Formula, Symmetry, Functional, Estimated energy band gap [eV]
Ag16Zn8ZrSi7O32, P21/c, ML-HSE06, 2.1
RbAl9InP2, P-3m1, ML-HSE06, 0.0
BaNaMg₂AlZn₃Se₈, R3̄m, ML-HSE06, 1.8
La6In11VO28, C2, ML-HSE06, 3.4